Surrogate-model predictions

Task: estimate the ML-HSE06 result for Ga occupying one Si site and one Sn atom in place of a host Si atom on neighbouring sites in α-quartz SiO2 (P3221).
Answer: binding energy with pair and constituents neutral 0.15 eV

Q: What does estimated HSE06 give for the In_Hf-Ti_Hf complex in polar orthorhombic HfO2?
A: The binding energy for all-neutral constituents is 0.21 eV.

Task: estimate the ML-predicted HSE06 result for one Ti atom in place of a host C atom as a nearest neighbour of Sb occupying one Si site in 4H-SiC.
Answer: defect-pair binding energy for Sb_Si(+1) + Ti_C(+1) → Sb_Si–Ti_C(+2) 0.01 eV

Q: What does ML-estimated HSE06 give for C substituting for P next to the C-on-In substitution in zinc-blende InP (F-43m)?
A: The binding energy in the neutral charge state is 2.1 eV.

Task: estimate the estimated HSE06 result for Ga on O's site next to P on Al's site in alpha-Al2O3 (R-3c).
Answer: association energy for Ga_O(-1) + P_Al(-2) → Ga_O–P_Al(-3) 2.22 eV

Q: What does ML-HSE06 give for the Ca_Al-P_Al complex in wurtzite AlN?
A: The binding energy (Fermi level at mid-gap) is 1.4 eV.

Task: estimate the estimated HSE06 result for the nearest-neighbour pair of Ba occupying one Ga site and the Fe_Ga substitutional defect in wurtzite GaN (P63mc).
Answer: fixed-charge binding energy for Ba_Ga(0) + Fe_Ga(0) → Ba_Ga–Fe_Ga(0) 0.44 eV